I4/mmm Sr4As2O(001) on F-43m AlAs(110) / ML-r2SCAN+rVV10 with HSE06 band edges / valence offset (film less substrate) 0.50 eV